AgAsMoO6 in P-31c; ML-DFT (r2SCAN); estimated band gap: 0.24 eV